Compound, Space group, Theory, Predicted electronic band gap [eV]
K2Na2NiAs2, R-3m, ML-HSE06 with spin-orbit coupling, 1.03